Task: estimate the ML-r2SCAN meta-GGA result for SrY2 in Fd-3m.
Answer: Poisson's ratio 0.241

Task: estimate the ML-r2SCAN meta-GGA result for Al3Cu3Si9Ir2Ru3 in I-4m2.
Answer: Poisson's ratio 0.271

Q: What does ML-r2SCAN meta-GGA give for AuIr2Te6 in P2_1/m?
A: The Poisson's ratio is 0.275.

Q: What does ML-r2SCAN meta-GGA give for Sc4Rh3Cu in P4/mmm?
A: The Poisson's ratio is 0.320.

Q: What does ML-r2SCAN+U give for Sr2MnWO6 in P2_1/c?
A: The Poisson's ratio is 0.304.

Q: What does ML-r2SCAN+U give for MgIn2(P2O7)2 in P1?
A: The Poisson's ratio is 0.234.

Task: estimate the ML-r2SCAN meta-GGA result for Pd2Zn in Pnma.
Answer: Poisson's ratio 0.351

Task: estimate the ML-r2SCAN+rVV10 result for MgSnSb2 in I-42d.
Answer: Poisson's ratio 0.316

Task: estimate the ML-r2SCAN+U result for BaCo4P4O15 in P2_1/c.
Answer: Poisson's ratio 0.285

Q: What does ML-r2SCAN meta-GGA give for SrB2 in I4/mmm?
A: The Poisson's ratio is 0.217.

Task: estimate the ML-r2SCAN+U result for ZnNiMn3O8 in R-3m.
Answer: Poisson's ratio 0.266

Q: What does ML-r2SCAN meta-GGA give for Ti3Zn2Sn in Cmmm?
A: The Poisson's ratio is 0.249.

Task: estimate the ML-r2SCAN meta-GGA result for Sr2TeSO8 in P2_1/c.
Answer: Poisson's ratio 0.299

Q: What does ML-r2SCAN+rVV10 give for vanadium(V) sulfide in P-3m1?
A: The Poisson's ratio is 0.258.

Q: What does ML-r2SCAN meta-GGA give for Ga5Fe7RuRh35 in P-1?
A: The Poisson's ratio is 0.302.

Q: What does ML-r2SCAN meta-GGA give for Zr2FeCoTc2 in C2/m?
A: The Poisson's ratio is 0.350.

Q: What does ML-r2SCAN+rVV10 give for C4H16Cl2ZnN4O8 in P-1?
A: The Poisson's ratio is 0.329.

Task: estimate the ML-r2SCAN meta-GGA result for La2Hg3ZnGe4 in P-4m2.
Answer: Poisson's ratio 0.363

Task: estimate the ML-r2SCAN meta-GGA result for Bi(SO4)Cl in P2_1/c.
Answer: Poisson's ratio 0.271

Task: estimate the ML-r2SCAN meta-GGA result for BaMg5Au3 in Cmcm.
Answer: Poisson's ratio 0.332

Task: estimate the ML-r2SCAN meta-GGA result for Y3Sb5O12 in I-43m.
Answer: Poisson's ratio 0.229

Q: What does ML-r2SCAN+rVV10 give for C16H17NO3S in P-1?
A: The Poisson's ratio is 0.310.

Task: estimate the ML-r2SCAN meta-GGA result for K2NaNbO4 in I-4.
Answer: Poisson's ratio 0.346

Q: What does ML-r2SCAN meta-GGA give for EuScGe in I4/mmm?
A: The Poisson's ratio is 0.204.